Surrogate-model predictions

With surrogate r2SCAN+rVV10, we obtain for an I4$_{1}$md NbP(001)/Pnma SrY$_{2}$O$_{4}$(001) stack (remark: this method failed a lab check: work of separation) a work of separation W$_{sep}$ of 2.32 J m-2.